RbPdPSe4 (space group I4/mcm), Pd on P's site
functional: ML-HSE06
remark: further charges may be stable
(0/+1) thermodynamic transition level above the valence band edge: 0.41 eV

KTmS2 (space group R-3m), S vacancy
functional: ML-HSE06
remark: further charges may be stable; 4f levels left out
(0/+1) thermodynamic transition level above the valence band edge: 2.87 eV

ordered In0.25Al0.75As (space group P-43m, cubic), Al_i center
functional: ML-r2SCAN with HSE06 band edges
remark: further charges may be stable
(0/+1) thermodynamic transition level above the valence band edge: 2.05 eV

Mg3B2S6 (space group C2/c), Si on B's site
functional: ML-r2SCAN with HSE06 band edges
remark: further charges may be stable
(0/+1) thermodynamic transition level above the valence band edge: 1.93 eV

BeZrN2 (beryllium zirconium nitride) (space group I-42d, tetragonal), Va_Be center
functional: ML-r2SCAN with HSE06 band edges
remark: further charges may be stable
(0/+1) thermodynamic transition level above the valence band edge: 0.98 eV

MgSiO3 (space group R-3, rhombohedral), Mn_Mg center
functional: ML-r2SCAN with HSE06 band edges
remark: further charges may be stable
(0/+1) thermodynamic transition level above the valence band edge: 2.95 eV

Cs2Li14Pb3O14 (cesium lithium lead oxide) (space group Immm, orthorhombic), Va_O center
functional: ML-HSE06
remark: further charges may be stable
(0/+1) thermodynamic transition level above the valence band edge: 1.89 eV

CuMnO3 (copper manganese oxide) (space group Cm, monoclinic), Mn_i center
functional: ML-HSE06
remark: further charges may be stable
(0/+1) thermodynamic transition level above the valence band edge: 1.89 eV

SnCa2GeP4 (space group I-4, tetragonal), Va_Sn center
functional: ML-HSE06
remark: further charges may be stable
(0/+1) thermodynamic transition level above the valence band edge: 0.69 eV

MoYO4Br (space group P-1, triclinic), Va_Br center
functional: ML-r2SCAN with HSE06 band edges
remark: further charges may be stable
(0/+1) thermodynamic transition level above the valence band edge: 2.09 eV

BaTeS3 (space group Pnma), As on S's site
functional: ML-HSE06
remark: further charges may be stable
(0/+1) thermodynamic transition level above the valence band edge: 1.15 eV

Sr2SnO4 (strontium tin oxide) (space group Cmce, orthorhombic), O_i center
functional: ML-r2SCAN with HSE06 band edges
remark: further charges may be stable
(0/+1) thermodynamic transition level above the valence band edge: 1.02 eV

Lu2WO6 (lutetium tungsten oxide) (space group P212121, orthorhombic), H_i center
functional: ML-HSE06
remark: further charges may be stable
(0/+1) thermodynamic transition level above the valence band edge: 3.94 eV

GaSbO4 (space group P2/c, monoclinic), W_Sb center
functional: ML-HSE06
remark: further charges may be stable
(0/+1) thermodynamic transition level above the valence band edge: 3.22 eV

Si (space group P63/mmc, hexagonal), H_i center
functional: ML-HSE06
remark: further charges may be stable
(0/+1) thermodynamic transition level above the valence band edge: 0.54 eV

Mg2TeSe (space group P-4m2), Te on Mg's site
functional: ML-r2SCAN+rVV10 with HSE06 band edges
remark: further charges may be stable
(0/+1) thermodynamic transition level above the valence band edge: 0.87 eV

Na2LiAlH6 (sodium lithium aluminum hydride) (space group R-3m, rhombohedral), Va_H center
functional: ML-HSE06
remark: further charges may be stable
(0/+1) thermodynamic transition level above the valence band edge: 2.72 eV

BaAc2O4 (barium actinium oxide) (space group Fd-3m, cubic), Dy_Ac center
functional: ML-HSE06
remark: further charges may be stable; 4f levels left out
(0/+1) thermodynamic transition level above the valence band edge: 0.51 eV

SnKPS4 (space group P21/c, monoclinic), Cr_Sn center
functional: ML-r2SCAN with HSE06 band edges
remark: further charges may be stable
(0/+1) thermodynamic transition level above the valence band edge: 0.74 eV

Ag3MnS4 (silver manganese sulfide) (space group I-42m, tetragonal), S_Ag center
functional: ML-HSE06
remark: further charges may be stable
(0/+1) thermodynamic transition level above the valence band edge: 0.45 eV

Ca2LaNbO6 (calcium lanthanum niobium oxide) (space group Pc, monoclinic), Mn_Nb center
functional: ML-r2SCAN with HSE06 band edges
remark: further charges may be stable
(0/+1) thermodynamic transition level above the valence band edge: 1.00 eV

Ca5Mn2FeN6 (calcium manganese iron nitride) (space group I-43m, cubic), C_N center
functional: ML-HSE06
remark: further charges may be stable
(0/+1) thermodynamic transition level above the valence band edge: 0.20 eV

GaAl2N3 (space group Cc), Si on Ga's site
functional: ML-r2SCAN with HSE06 band edges
remark: further charges may be stable
(0/+1) thermodynamic transition level above the valence band edge: 4.50 eV

Sr2ZnSeO6 (space group C2/m), O vacancy
functional: ML-r2SCAN with HSE06 band edges
remark: further charges may be stable
(0/+1) thermodynamic transition level above the valence band edge: 1.73 eV

MgAgSbS3 (space group Pm, monoclinic), W_Mg center
functional: ML-r2SCAN with HSE06 band edges
remark: further charges may be stable
(0/+1) thermodynamic transition level above the valence band edge: 1.15 eV

YSbS3 (space group P21/c, monoclinic), Va_Sb center
functional: ML-DD-RSH-CAM
remark: further charges may be stable
(0/+1) thermodynamic transition level above the valence band edge: 0.79 eV

BeGeAs2 (space group I-42d, tetragonal), As_Ge center
functional: ML-r2SCAN with HSE06 band edges
remark: further charges may be stable
(0/+1) thermodynamic transition level above the valence band edge: 0.84 eV

Hf3TiSiBi2O13 (space group I-4, tetragonal), Va_Hf center
functional: ML-r2SCAN with HSE06 band edges
remark: further charges may be stable
(0/+1) thermodynamic transition level above the valence band edge: 0.86 eV

LaYO3 (space group Pnma), Cl on O's site
functional: ML-r2SCAN with HSE06 band edges
remark: further charges may be stable
(0/+1) thermodynamic transition level above the valence band edge: 5.21 eV

ZnPtF5 (zinc platinum fluoride) (space group C2/c, monoclinic), Va_F center
functional: ML-DD-RSH-CAM
remark: further charges may be stable
(0/+1) thermodynamic transition level above the valence band edge: 2.53 eV

CsSnSe3 (cesium tin selenide) (space group P-1, triclinic), Br_Se center
functional: ML-HSE06
remark: further charges may be stable
(0/+1) thermodynamic transition level above the valence band edge: 1.50 eV

Sn7InHSe23 (space group P21/m, monoclinic), Pd_Se center
functional: ML-DD-RSH-CAM
remark: further charges may be stable
(0/+1) thermodynamic transition level above the valence band edge: 0.46 eV